Estimated by a model fitted to DFT

Task: estimate the ML-predicted r²SCAN+rVV10 result for a Cr3C(011)/LaNi2(100) stack.
Answer: work of separation 3.6 J/m²

Task: estimate the ML-predicted r²SCAN+rVV10 result for a Ta3Al2C(110)/cesium hexachloroplatinate (110) stack (remark: this method failed a lab check: work of separation).
Answer: work of separation 1.6 J/m²